Rough figures, taken from calculations and perturbed at random.

When Ta on Hf's site next to a vacancy of O in HfZrO4 (Pc, an ordered alloy) is treated with approximate HSE06, the metastable trap level Et − Ev (+1/+2) is 3.4 eV.
What does approximate HSE06 give for the metastable trap level Et − Ev (-4/-3) of a titanium vacancy (V_Ti) in tetragonal TiSrO3 (remark: sensitive to the host's soft mode; the perfect host can distort, which the reference lacks; v_Ti can rearrange into a lower defect)? about 0.42 eV.
Property: metastable trap level Et − Ev (0/+1); system: a vacancy of Zr next to interstitial H in ZrSiO4 (I41/amd) (remark: the host may rearrange around v_Zr–H_i(+1); the host may rearrange around v_Zr–H_i(0)); approximate r2SCAN value: 0.3 eV.
The value we adopt for the approximate HSE06 metastable trap level Et − Ev (-4/-3) of the vacancy–vacancy complex (V_La–V_O) in A-La2O3 is about 4.72 eV.
If approximate PBE0 is used for a silicon vacancy (V_Si) in zircon-type HfSiO4 (remark: v_Si(-4) may not be converged; v_Si can rearrange into a lower defect), the resulting metastable trap level Et − Ev (-4/-3) is about 3.5 eV.
Checked the approximate HSE06 metastable trap level Et − Ev (-1/0) for Al on Si's site next to N on O's site in ZrSiO4 (I41/amd) and got about 2.04 eV.
For the beryllium–vacancy complex (Be_In–V_In) in InP (remark: Be_In–v_In can rearrange into a lower defect), we find the approximate HSE06 metastable trap level Et − Ev (-2/-1) to be -0.03 eV.
Based on approximate r2SCAN, the metastable trap level Et − Ev (+2/+3) for a nitrogen vacancy (V_N) in GaN is estimated at -0.05 eV.
The value we adopt for the approximate r2SCAN metastable trap level Et − Ev (-2/-1) of the carbon–hydrogen complex (C_B–H_i) in cubic BN (F-43m, No. 216) is about 3.79 eV.
Approximate r2SCAN metastable trap level Et − Ev (+6/+7) for the carbon–germanium complex (C_O–Ge_Ga) in monoclinic Ga2O3 (remark: the host may rearrange around C_O–Ge_Ga(+7); C_O–Ge_Ga(+7) may not be converged): about 0.07 eV.
What does approximate HSE06 give for the metastable trap level Et − Ev (-1/0) of the yttrium–copper complex (Y_Hf–Cu_i) in baddeleyite-type HfO2? 4.88 eV.
The approximate HSE06 value of the metastable trap level Et − Ev (0/+1) for the fluorine–fluorine complex (F_O–F_O) in zircon-type ZrSiO4 (remark: F_O–F_O(0) has rearranged away from the named sites; the host may rearrange around F_O–F_O(0)) is about 4.66 eV.
The metastable trap level Et − Ev (-2/-1) for F on O's site next to interstitial H in α-quartz SiO2 (P3221), according to approximate HSE06, is about 6.4 eV.
In the approximate HSE06 description of the sulfur–nitrogen complex (S_O–N_i) in monoclinic HfO2 (remark: S_O–N_i(+8) may not be converged; S_O–N_i can rearrange into a lower defect; a level of S_O–N_i may be missing), the metastable trap level Et − Ev (+7/+8) is 0.77 eV.
